Estimates for ideal, clean interfaces

Ca(111) bonded to NbO(110) / ML-predicted r2SCAN+rVV10 (remark: this method has passed no lab check, and failed one on pairs that react) / separation work: 2.38 J/m2
cubic Ag(100)/cubic La(100) / ML-predicted r2SCAN+rVV10 / ideal work of separation (W_sep): 2.05 J/m2
cubic TbHg(111)/cubic Li(110) / ML-predicted r2SCAN+rVV10 / ideal work of separation (W_sep): 1.48 J/m2
trigonal Li₂CeP₂(0001)/orthorhombic Mg₂PN₃(100) / ML-predicted r2SCAN+rVV10 / ideal work of separation (W_sep): 1.25 J/m2
orthorhombic Nb₅B₆(010)/cubic MgAu(111) / ML-predicted r2SCAN+rVV10 / ideal work of separation (W_sep): 3.01 J/m2
Pm-3m Sc3InN(110) on P-43m Cu3NbS4(110) / ML-predicted r2SCAN+rVV10 (remark: this method failed a lab check: work of separation) / ideal work of separation (W_sep): 1.93 J/m2
hexagonal ZrB₂(112̄0)/cubic HoTl(110) / ML-predicted r2SCAN+rVV10 / ideal work of separation (W_sep): 2.88 J/m2
Pm-3n V3Sn(100) on R-3m KLaO2(10-14) / ML-predicted r2SCAN+rVV10 (remark: this method failed a lab check: work of separation) / ideal work of separation (W_sep): 1.38 J/m2
Pm-3n Nb3Ge(110) on P63/mmc Re(0001) / ML-predicted r2SCAN+rVV10 / ideal work of separation (W_sep): 4.76 J/m2
monoclinic Ta₂O₅(110)/monoclinic LaTaO₄(011) / ML-predicted r2SCAN+rVV10 / ideal work of separation (W_sep): 1.17 J/m2
hexagonal AlB₂(0001)/SiC(110) (F4̄3m) / ML-predicted r2SCAN+rVV10 (remark: this method failed a lab check: work of separation) / ideal work of separation (W_sep): 2.91 J/m2
cubic Mg₃NF₃(100)/orthorhombic SrHfO₃(101) / ML-predicted r2SCAN+rVV10 / ideal work of separation (W_sep): 2.55 J/m2
cubic NiMnSb(100)/hexagonal Ti₃SiC₂(0001) / ML-predicted r2SCAN+rVV10 / ideal work of separation (W_sep): 3.76 J/m2
hexagonal Ta₄AlC₃(0001)/hexagonal Ti(101̄1) / ML-predicted r2SCAN+rVV10 / ideal work of separation (W_sep): 4.77 J/m2
cubic NbN(100)/cubic Cu₂O(110) / ML-predicted r2SCAN+rVV10 (remark: this method failed a lab check: work of separation) / ideal work of separation (W_sep): 1.58 J/m2
Pd(001) bonded to LiCl(110) / ML-predicted r2SCAN+rVV10 (remark: this method failed a lab check: a work of adhesion's change between two substrates) / separation work: 0.76 J/m2